Learned estimates of DFT results (not calculations)

We ran ML-r²SCAN+rVV10 on amorphous Ge56W44 oxide (remark: a learned potential made the glass) and found that its mass per unit volume is 4.55 g/cm^3.
When a-SiAlCaON (21.8 at.% Si, 15.3 at.% Al, 6.6 at.% Ca, 22.5 at.% O and 33.8 at.% N) is calculated with ML-r²SCAN+rVV10 (remark: a learned potential made the glass), the mass per unit volume is 2.96 g/cm^3.
We ran ML-r²SCAN+rVV10 on amorphous Y65Si23Ta12 oxide (remark: a learned potential made the glass) and found that its mass per unit volume is 5.13 g/cm^3.
We ran ML-r²SCAN+rVV10 on amorphous zinc aluminum phosphorus oxide (Zn0.56Al0.25P0.19O1.41) (remark: a learned potential made the glass) and found that its mass per unit volume is 4.13 g/cm^3.
When a-Te-Ga-Al (25 at.% Ga and 15 at.% Al, balance Te) is calculated with ML-r²SCAN+rVV10 (remark: a learned potential made the glass), the mass per unit volume is 5.05 g/cm^3.
We ran ML-r²SCAN+rVV10 on amorphous boron potassium silicon oxide (B0.68K0.21Si0.11O1.345) (remark: a learned potential made the glass) and found that its mass per unit volume is 2.11 g/cm^3.
When a-Se-Zn-In (26 at.% Zn and 16 at.% In, balance Se) is calculated with ML-r²SCAN+rVV10 (remark: a learned potential made the glass), the mass per unit volume is 5.20 g/cm^3.
We ran ML-r²SCAN+rVV10 on amorphous Si94Nb6 oxynitride with 38% N (remark: a learned potential made the glass) and found that its mass per unit volume is 2.81 g/cm^3.
When a-LaON (44.8 at.% La, 31.5 at.% O and 23.8 at.% N) is calculated with ML-r²SCAN+rVV10 (remark: a learned potential made the glass), the mass per unit volume is 6.03 g/cm^3.
We ran ML-r²SCAN+rVV10 on a-Sn-Al-Ga-O (cation ratio Sn:Al:Ga = 83:11:6) (remark: a learned potential made the glass) and found that its mass per unit volume is 6.27 g/cm^3.
When amorphous Sn21Ag2S77 is calculated with ML-r²SCAN+rVV10 (remark: a learned potential made the glass), the mass per unit volume is 3.26 g/cm^3.
We ran ML-r²SCAN+rVV10 on amorphous bismuth lead oxide (Bi0.59Pb0.41O1.295) (remark: a learned potential made the glass) and found that its mass per unit volume is 8.22 g/cm^3.
When amorphous Nb67Hf21Co6Si6 is calculated with ML-r2SCAN (remark: a learned potential made the glass), the mass per unit volume is 9.48 g/cm^3.
When amorphous silicon zinc tungsten oxide (Si0.46Zn0.46W0.08O1.62) is calculated with ML-r²SCAN+rVV10 (remark: a learned potential made the glass), the mass per unit volume is 3.98 g/cm^3.
When a-Se-Ge-As-Sb (22 at.% Ge, 19 at.% As and 10 at.% Sb, balance Se) is calculated with ML-r²SCAN+rVV10 (remark: a learned potential made the glass), the mass per unit volume is 4.68 g/cm^3.
We ran ML-r²SCAN+rVV10 on amorphous Zr57Ti43 oxynitride with 44% N (remark: a learned potential made the glass) and found that its mass per unit volume is 5.07 g/cm^3.
We ran ML-r²SCAN+rVV10 on amorphous zinc tin gallium oxide (Zn0.67Sn0.19Ga0.14O1.26) (remark: a learned potential made the glass) and found that its mass per unit volume is 5.83 g/cm^3.
We ran ML-r²SCAN+rVV10 on amorphous titanium aluminum silicon oxide (Ti0.51Al0.39Si0.1O1.805) (remark: a learned potential made the glass) and found that its mass per unit volume is 3.47 g/cm^3.
When a-Te-Se-Sb-Ba (32 at.% Se, 7 at.% Sb and 6 at.% Ba, balance Te) is calculated with ML-r²SCAN+rVV10 (remark: a learned potential made the glass), the mass per unit volume is 5.45 g/cm^3.
We ran ML-r²SCAN+rVV10 on a-HfTaZrON (18.9 at.% Hf, 8.8 at.% Ta, 7.4 at.% Zr, 46.1 at.% O and 18.8 at.% N) (remark: a learned potential made the glass) and found that its mass per unit volume is 8.79 g/cm^3.
We ran ML-r²SCAN+rVV10 on a-Se-Te-Sn (43 at.% Te and 8 at.% Sn, balance Se) (remark: a learned potential made the glass) and found that its mass per unit volume is 5.12 g/cm^3.
When amorphous Ga-Sb alloy (21 at.% Sb, balance Ga) is calculated with ML-r²SCAN+rVV10 (remark: a learned potential made the glass), the mass per unit volume is 5.78 g/cm^3.
When a-As-S-B (43 at.% S and 5 at.% B, balance As) is calculated with ML-r²SCAN+rVV10 (remark: a learned potential made the glass), the mass per unit volume is 3.43 g/cm^3.
We ran ML-r²SCAN+rVV10 on a-TaON (36.3 at.% Ta, 9.6 at.% O and 54.1 at.% N) (remark: a learned potential made the glass) and found that its mass per unit volume is 9.72 g/cm^3.
We ran ML-r²SCAN+rVV10 on a-Te-Si-Ti-O (cation ratio Te:Si:Ti = 55:41:4) (remark: a learned potential made the glass) and found that its mass per unit volume is 4.32 g/cm^3.
We ran ML-r²SCAN+rVV10 on a-Ge-Te-Ti-O (cation ratio Ge:Te:Ti = 42:40:18) (remark: a learned potential made the glass) and found that its mass per unit volume is 4.67 g/cm^3.
We ran ML-r²SCAN+rVV10 on amorphous Si96Mg4 oxynitride with 55% N (remark: a learned potential made the glass) and found that its mass per unit volume is 2.78 g/cm^3.
We ran ML-r²SCAN+rVV10 on a-Se-Al-Ge (40 at.% Al and 12 at.% Ge, balance Se) (remark: a learned potential made the glass) and found that its mass per unit volume is 3.92 g/cm^3.
When amorphous tantalum hafnium oxide (Ta0.58Hf0.42O2.29) is calculated with ML-r²SCAN+rVV10 (remark: a learned potential made the glass), the mass per unit volume is 8.35 g/cm^3.
We ran ML-r2SCAN on amorphous Fe-Nb-B-Co alloy (9 at.% Nb, 9 at.% B and 5 at.% Co, balance Fe) (remark: a learned potential made the glass) and found that its mass per unit volume is 7.73 g/cm^3.
When amorphous In30S25Te45 is calculated with ML-r²SCAN+rVV10 (remark: a learned potential made the glass), the mass per unit volume is 5.27 g/cm^3.
We ran ML-r²SCAN+rVV10 on amorphous La36Nb34Hf30 oxide (remark: a learned potential made the glass) and found that its mass per unit volume is 6.54 g/cm^3.